A fitted model's guesses for real and hypothetical materials.

compound & symmetry & functional & states at Fermi level [per eV per atom] \\
\hline
CrVSe3 & R-3 & ML-GGA-PBEsol & 0.46 \\